The numbers that follow are not calculations or measurements: all are machine-learned estimates of what the specified method would give. Some random noise has been added.

The relaxed interfacial work of separation that ML-estimated r2SCAN+rVV10 assigns to the interface between Sr(001) and Ti-ended Mn5Si3-type Ti5Si3(0001) containing an amount of S equivalent to 1.62 ML (remark: this method has passed no lab check, and failed one on pairs that react) is 1.20 J/m2.
The ML-estimated r2SCAN number for the interfacial work of separation (both surfaces relaxed, impurity retained by the one that binds it more strongly) of Hf-ended SrHfO3(101) (orthorhombic perovskite structure) covered first with an amount of F equivalent to 0.90 ML and then with CuPd(110) (remark: not checked against measurements) is 1.31 J/m².
For the film-substrate work of separation (including relaxation, with the impurity remaining on the surface where it is more stable) for the Al(111)-on-rock salt-type LiF(001) interface carrying 0.92 ML of C (remark: not checked against measurements), the ML-estimated r2SCAN value is 0.0 J/m2.
The ML-estimated r2SCAN value of the work of separation for the Ni(111)/RuO2(110) (rutile structure) boundary decorated with a sheet density of 2.6e14 B atoms per cm² (remark: not checked against measurements) is 2.1 J/m2.
